Calculated results with some random noise added

approximate HSE06 predicts that substitutional Zr on the Ga site paired with the Fe_Ga substitutional defect at nearest-neighbour distance in β-Ga2O3 has a binding energy for Fe_Ga(0) + Zr_Ga(+1) → Fe_Ga–Zr_Ga(+1) of 0.24 eV.
approximate HSE06 predicts that the nearest-neighbour pair of W occupying one Hf site and Y on the Hf sublattice in Hf0.5Zr0.5O2 in hafnia's polar orthorhombic form, with Hf and Zr in alternate (001) planes has a binding energy of the -1 complex of 0.18 eV.
approximate HSE06 predicts that the 1NN complex of Ge occupying one Si site with substitutional Mg on the Si site in 4H-SiC has a -1/-2 level relative to the VBM of 1.4 eV.
approximate HSE06 predicts that interstitial Pt atoms [0] in zinc-blende InP has a rate-limiting migration barrier (in all three dimensions) of 1.21 eV.
approximate HSE06 predicts that a nearest-neighbor pair of a vacancy on the Hf site and Sn in place of one Hf atom in monoclinic HfO2 in P21/c (remark: the host may rearrange around Sn_Hf–v_Hf(-1); the host may rearrange around Sn_Hf–v_Hf(-2); Sn_Hf–v_Hf can rearrange into a lower defect) has a transition level above valence band (-1/-2) of 1.54 eV.
approximate HSE06 predicts that the N_O substitutional defect paired with N substituting for O at nearest-neighbour distance in rutile SnO2 in P42/mnm has a ε(-1/-2) referenced to the valence band edge of 3.02 eV.
approximate HSE06 predicts that Ni_int(+2) in wurtzite AlN (unpaired electrons: 2) has an activation energy for migration (within the (0 0 1) plane) of 2.12 eV.
approximate HSE06 gives a complex of C on the O site and a Na interstitial in α-quartz SiO2 in P3221 a Fermi-level-dependent binding energy at mid-gap of 0.39 eV.
approximate HSE06 gives the Ge_Zr-N_O pair in monoclinic ZrO2 a thermodynamic +1/-1 level above the valence band of 2.46 eV.
approximate HSE06 predicts that a Ga atom occupying a Zn site paired with a H atom at an interstitial site in B4 ZnO has an energy lowering upon pairing, Ga_Zn(+1) + H_i(+1) → Ga_Zn–H_i(+2) of -0.42 eV.
approximate HSE06 gives N at a site normally held by O as a nearest neighbour of Mg substituting for Ti in anatase TiO2 a neutral-state association energy of 3.33 eV.
approximate HSE06 gives one Ge atom in place of a host La atom with substitutional N on the O site as its nearest neighbour in hexagonal La2O3 (remark: Ge_La–N_O(+6) may not be converged; Ge_La–N_O(+5) may not be converged) a ε(+6/+5) referenced to the valence band edge of 1.11 eV.
approximate HSE06 gives interstitial H beside F replacing an O atom in θ-Al2O3 a fixed-charge binding energy for F_O(+1) + H_i(-1) → F_O–H_i(0) of 0.86 eV.
approximate HSE06 gives a C_i interstitial beside Au substituting for Si in Si-I (remark: Au_Si–C_i(-1) can rearrange into a lower defect; Au_Si–C_i can rearrange into a lower defect) a transition level above valence band (0/-1) of 0.89 eV.
approximate r2SCAN gives Mo_int in the +2 charge state in BN (zinc-blende) a migration barrier (in all three dimensions) of 1.77 eV.
approximate HSE06 predicts that Te at an As site next to a vacancy on the As site in In0.5Ga0.5As, with In and Ga in alternate (001) planes (the real alloy is mostly random) has a ε(+2/0) referenced to the valence band edge of 0.4 eV.
approximate HSE06 predicts that a nearest-neighbor pair of Sn at a Ga site and Cd on the Ga site in wurtzite GaN has a binding energy evaluated at the conduction band's bottom of 0.78 eV.
approximate r2SCAN gives Be migration by the interstitial mechanism in WS2 in P63/mmc (bulk 2H, charge +2) a migration enthalpy (within the (0 0 1) plane) of 0.95 eV.
approximate HSE06 predicts that a single O vacancy adjacent to the N-on-O substitution in rhombohedral perovskite LaAlO3 (remark: N_O–v_O(+6) may not be converged) has an equilibrium binding energy at the valence band's top of -0.65 eV.
approximate r2SCAN predicts that interstitial Pd atoms in charge state 0 in garnet Y3Al5O12 has a migration energy (in all three dimensions) of 0.64 eV.
approximate HSE06 gives the P_Te-P_Te pair in zinc-blende CdTe (remark: a lower state of P_Te–P_Te(+1) may be missing) a thermodynamic charge transition level (+1/-2) from the valence band of 0.25 eV.
approximate r2SCAN gives interstitial Fe with charge 0 in Y2O3 (bixbyite, unpaired electrons: 2) an energy barrier for diffusion (excluding formation) (in all three dimensions) of 0.44 eV.
approximate HSE06 predicts that Si in interstitial configuration [+2] in SnO in P4/nmm (tetragonal) (remark: r2SCAN's barrier changed by +0.76 eV from the smaller supercell to the larger, so it may not be converged in the cell's size; The r2SCAN search in 216 sites also met a path whose top is at only about 1.3 eV) has an energy barrier for diffusion (excluding formation) (within the (0 0 1) plane) of 1.93 eV.
approximate HSE06 gives the C_Ge-V_Ge complex in diamond-cubic Ge in Fd-3m a binding energy (positive if they attract) (C_Ge(0) + v_Ge(0) → C_Ge–v_Ge(0)) of -0.31 eV.
approximate HSE06 predicts that the B_Si-N_O complex in hafnon (HfSiO4) (remark: B_Si–N_O(+4) has rearranged away from the named sites; N_O(+5) may not be converged; the host may rearrange around N_O(+5)) has a binding energy (positive if they attract) (Fermi level at the valence band's top) of 2.83 eV.
approximate HSE06 predicts that the nearest-neighbour configuration of the C-on-O substitution and the Zr_In substitutional defect in bixbyite In2O3 (remark: C_O–Zr_In(+7) may not be converged; the host may rearrange around C_O–Zr_In(+5); C_O–Zr_In(+5) may not be converged) has a location of ε(+7/+5) above the valence band edge of 0.97 eV.
approximate r2SCAN gives Ta_Rh bound to a nearest-neighbour Rh vacancy in Rh (fcc) a migration barrier (in all three dimensions) of 1.71 eV.
approximate HSE06 gives Be on C's site next to interstitial H in diamond (C) a binding energy evaluated at the conduction band's bottom of 0.22 eV.
approximate HSE06 predicts that a vacancy of Zn next to a vacancy of Zn in InGaZnO4 in P2/m (an ordered alloy) (remark: v_Zn–v_Zn(-4) may not be converged; v_Zn–v_Zn can rearrange into a lower defect) has a binding energy of the complex formed via v_Zn(-2) + v_Zn(-2) → v_Zn–v_Zn(-4) of -1.41 eV.
approximate HSE06 gives Mg replacing a Sc atom beside substitutional Mg on the Sc sublattice in bixbyite Sc2O3 (remark: the host may rearrange around Mg_Sc–Mg_Sc(+1)) a transition level above valence band (+1/0) of 0.28 eV.
approximate r2SCAN gives diffusing He interstitials in fcc Ni a migration enthalpy (in all three dimensions) of 0.45 eV.
approximate HSE06 predicts that a nearest-neighbor pair of a V_Si vacancy and P at a Si site in β-Si3N4 (remark: the host may rearrange around P_Si–v_Si(+1); the host may rearrange around P_Si–v_Si(0); P_Si–v_Si can rearrange into a lower defect) has a (+1/0) level measured from the valence band maximum of -0.31 eV.